pretty sure the ML-estimated stiffness coefficient C12 of Ce0.94Pr0.06 is 13 GPa
pretty sure the ML-estimated stiffness coefficient C12 of Ti0.16V0.84 is 90 GPa